# Surrogate-model predictions for possibly hypothetical materials (not calculations)

Within ML-r2SCAN+rVV10, ML PtS$_2$ contacted by Os (0001) is found to have an unrelaxed separation energy per unit area of 1.91 J/m^2.
Na dissolved in Ag at 550 K was studied in ML-r²SCAN, where its Gibbs free energy of grain boundary segregation equals -0.26 eV.
Within ML-r2SCAN+rVV10, Ni$_3$Sn$_4$ (100) [C2/m]/Ta$_4$AlC$_3$ (0001) [P6$_3$/mmc], fit 2 (remark: this method failed a lab check) is found to have an interfacial work of separation of 3.72 J/m^2.
Within an ML model of a learned potential, a-As$_{44}$Se$_{10}$S$_{46}$ is found to have a mass per unit volume of 3.28 g/cm³.
Within ML-r2SCAN+U, CaMo(PO$_4$)$_2$ in C2/m, #12 is found to have a modulus of rigidity (G) of 45.3 GPa.
Au dissolved in Cu at 700 K was studied in ML-r²SCAN, where its Gibbs free energy of grain boundary segregation equals -0.32 eV.
Within ML-r²SCAN, Ti$_2$PdPtGe$_2$ in Pm, #6 is found to have an effective mass of electrons of 1.22 m₀.
a Pt (111)/NiSi$_2$ (111) stack was studied in ML-r2SCAN+rVV10 (remark: this method failed a lab check), where its interfacial work of separation equals 4.01 J/m^2.
Within ML-HSE06, amorphous 91.9SiO$_2$·8.1Ta$_2$O$_5$ (remark: a learned potential made the glass) is found to have an estimated bandgap with tail states of 5.67 eV.
SrFeNpO$_5$ in C2/c, #15 was studied in ML-r2SCAN+U and HSE06, where its static dielectric constant ε$_0$ equals 15.6.
Cd2PoSe in I-42d (temperature: 300) was studied in ML-r²SCAN, where its isotopically pure average lattice thermal conductivity at 300 K (r2SCAN, BTE) equals 2.23 W/m·K.
MgCuAl3 in Pmma was studied in ML-r2SCAN+rVV10, where its plasma energy equals 6.20 eV.
Within ML-r²SCAN, Ta and Ti on each other's sites in TaTiN2 in C2/m (charge: 0) is found to have an antisite pair formation energy (nearby sites) of -0.14 eV.
Within ML-r2SCAN+rVV10 with HSE06 band edges, the Nb$_3$Al$_2$C (100) [P4$_1$32]/InSbS$_3$ (001) [Pnma] contact (remark: this method failed a lab check) is found to have a Schottky barrier height for electrons of 0.49 eV.
Interstitial Ni in LiAsSe2 in Pm was studied in an ML model of the study of a defect (r2SCAN, against HSE06's band edges) (remark: further charges may be stable), where its ΔE$_f$ of the defect at midgap under optimal growth conditions for its formation equals 1.03 eV.
Dy$_5$Ge$_3$B in P6$_3$/mcm, #193 was studied in ML-r²SCAN (remark: without LO-TO splitting), where its maximum zone-center phonon frequency (no LO-TO splitting) equals 444 cm-1.
The (211) surface of AlTa3N4 in Pm-3m was studied in ML-r²SCAN, where its r²SCAN adsorption energy of F equals -2.03 eV.
the ErSb (100) [Fm$\bar{3}$m]/CuGaO$_2$ (01$\bar{1}$2) [R$\bar{3}$m] contact was studied in ML-r2SCAN+rVV10 with HSE06 band edges (remark: this method failed a lab check; 4f levels left out), where its Schottky barrier height for electrons equals 0.58 eV.
The (001) surface of Ba5Ca4Ge3N10 in I-42m was studied in ML-r²SCAN, where its ionization energy equals 1.79 eV.
Within ML-r2SCAN+rVV10, Hf2CaSiTe2 in P1 is found to have a plasma energy of 2.21 eV.
Within ML-r2SCAN+rVV10, Rh(001) on Zr-ended ZrB2(0001) (aluminium diboride structure) (remark: this method failed a lab check) is found to have an interfacial work of separation of 6.07 J/m^2.
NaAg$_5$In$_2$Ge$_2$S$_{10}$ in Pnma, #62 was studied in ML-r²SCAN, where its estimated energy band gap equals 1.21 eV.
Th (100) [Fm$\bar{3}$m]/UO$_3$ (100) [Pm$\bar{3}$m] was studied in ML-r2SCAN+rVV10 (remark: this method failed a lab check), where its interfacial work of separation equals 3.59 J/m^2.
B$_{26}$H$_{22}$N$_6$ in P4$_2$/mcm, #132 was studied in ML-r2SCAN+rVV10, where its bulk modulus B$_0$ equals 14.5 GPa.